orthorhombic KScCaS$_3$ (space group Cmcm)
functional: ML-r2SCAN+rVV10
predicted minimum vertical gap between the valence and conduction bands: 2.48 eV

trigonal WMoSe$_2$S$_2$ (space group P3m1)
functional: ML-r2SCAN+rVV10
predicted minimum vertical gap between the valence and conduction bands: 0.86 eV